Calculated results with some random noise added

1. tetragonal SrTiO3 [I4/mcm], Mg replacing a Ti atom next to Nb replacing a Ti atom: approximate HSE06 (remark: sensitive to the host's soft mode; the perfect host can distort, which the reference lacks; the host may rearrange around Mg_Ti–Nb_Ti(+1); the host may rearrange around Mg_Ti(0)) binding energy (Fermi level at the host's own trapped hole's level) -0.19 eV